HfCoNiZn (space group F-43m)
functional: ML-r2SCAN meta-GGA
predicted energy gap: 0.0 eV

P4/nmm SnO(001) on top of Pm-3m BaZrO3(100)
functional: ML-r²SCAN+rVV10
remark: this method failed a lab check
work of separation W_sep: 0.5 J/m²

Pnma Ca2Ge(011) on top of P6_3mc AlN(10-10), fit 2
functional: ML-r²SCAN+rVV10
remark: this method failed a lab check
work of separation W_sep: 1.7 J/m²

In0.4375Al0.5625As0.75P0.25/Al0.875Ga0.125As0.9375P0.0625 interface grown on Ge(110)
functional: ML-HSE06+SOC
remark: this method failed a lab check
conduction-band edge of Al0.875Ga0.125As0.9375P0.0625 above that of In0.4375Al0.5625As0.75P0.25: 0.0 eV